Au4GaSc12Zn7 (P-3m1), (10-11) surface plane; ML-r2SCAN; electron work function: 3.42 eV
MoPPt5 (P4/mmm), (112) surface plane; ML-r2SCAN; electron work function: 5.29 eV
Zr4BN (Imma), (101) surface; ML-r2SCAN; electron work function: 4.21 eV
LaMo2O6 (Pnma), (201) surface plane; ML-r2SCAN; electron work function: 3.75 eV
Cd2LaPt (Cmcm), (010) surface plane; ML-r2SCAN+rVV10; electron work function: 3.06 eV
GaGeMo4Ti2 (R-3m), (11-26) surface plane; ML-r2SCAN; electron work function: 3.97 eV
Y6Zn9CoBP8 (P-62m), (10-10) surface; ML-r2SCAN; electron work function: 3.47 eV
Fe4Si5 (R-3m), (01-12) surface; ML-r2SCAN; electron work function: 4.69 eV
Nb15Pb3Se24Te2Zr6 (C2/m), (001) surface plane; ML-r2SCAN; electron work function: 4.18 eV
CaPtSi (Pnma), (101) surface plane; ML-r2SCAN; electron work function: 2.62 eV
As2GaPd7 (I4/mmm), (116) surface plane; ML-r2SCAN; electron work function: 4.79 eV
Eu2Fe2La2Pb2Rh (P3m1), (11-20) surface plane; ML-r2SCAN; electron work function: 3.10 eV
Sn2WSe2 (P63/mmc), (10-10) surface; ML-r2SCAN+rVV10; electron work function: 4.32 eV
Ta9In4N6 (P-3m1), (0001) surface; ML-r2SCAN; electron work function: 4.13 eV
GaMnNi (Pmmm), (211) surface plane; ML-r2SCAN; electron work function: 4.49 eV
La4SnZn3 (R-3m), (02-21) surface plane; ML-r2SCAN; electron work function: 3.07 eV
Ni3Se4 (C2/m), (31-1) surface; ML-r2SCAN; electron work function: 5.31 eV
AlB4Zr7 (Amm2), (100) surface plane; ML-r2SCAN; electron work function: 3.57 eV
CsPt2Zn2 (P4/mmm), (001) surface; ML-r2SCAN; electron work function: 1.36 eV
Pd4Sn4Y3 (Immm), (001) surface plane; ML-r2SCAN; electron work function: 3.71 eV
Cu3MgSr3 (Cmcm), (110) surface plane; ML-r2SCAN; electron work function: 2.43 eV
Bi2InTe4 (R-3m), (0001) surface; ML-r2SCAN+rVV10; electron work function: 4.80 eV
As15Ru6Si6Sn3Te5 (Cmce), (001) surface plane; ML-r2SCAN+rVV10; electron work function: 4.96 eV
CaPt4Sn3Sr2 (P-4m2), (100) surface plane; ML-r2SCAN; electron work function: 3.53 eV